ML-r2SCAN, quasi-harmonic to first order gives ordered Ba0.5Sr0.5O (R-3m) a direction-averaged linear expansion coefficient α_L(300 K) computed with the r2SCAN functional of 14 ppm/°C.
ML-r2SCAN+U gives CaV2F5 (Pmmn) a direction-averaged coefficient of linear thermal expansion (CLTE) at room temperature of 13 ppm/°C.
ML-DFT (r2SCAN) predicts that TiFeGe (P-62m) has a direction-averaged coefficient of linear thermal expansion (CLTE) at room temperature of 10 ppm/°C.
ML-DFT (r2SCAN) gives NdCuMnTe3 (Cmcm) a direction-averaged coefficient of linear thermal expansion (CLTE) at room temperature of 17 ppm/°C.
ML-DFT (r2SCAN) gives Zn3Ga (Pm-3m) a direction-averaged coefficient of linear thermal expansion (CLTE) at room temperature of 27 ppm/°C.
ML-r2SCAN+rVV10, quasi-harmonic to first order predicts that Nb3Te4Se2 (C2/m) has a direction-averaged linear expansion coefficient α_L(300 K) computed with the r2SCAN functional of 17 ppm/°C.
ML-r2SCAN+rVV10, quasi-harmonic to first order gives Cs2Rb4CaV2O8Te (P-3m1) a direction-averaged linear expansion coefficient α_L(300 K) computed with the r2SCAN functional of 21 ppm/°C.
ML-DFT (r2SCAN) predicts that NaTa3O8 (P21/m) has a direction-averaged coefficient of linear thermal expansion (CLTE) at room temperature of 7 ppm/°C.
ML-r2SCAN+rVV10 predicts that InS (Pa-3) has a direction-averaged coefficient of linear thermal expansion (CLTE) at room temperature of 12 ppm/°C.
ML-r2SCAN, quasi-harmonic to first order predicts that Fe6Ga2C (P4/mmm) has a direction-averaged linear expansion coefficient α_L(300 K) computed with the r2SCAN functional of 12 ppm/°C.
ML-r2SCAN, quasi-harmonic to first order gives BaTi2Al4 (I4/mmm) a direction-averaged linear expansion coefficient α_L(300 K) computed with the r2SCAN functional of 13 ppm/°C.
ML-r2SCAN, quasi-harmonic to first order gives HoNi2B2 (C2/c) a direction-averaged linear expansion coefficient α_L(300 K) computed with the r2SCAN functional of 8 ppm/°C.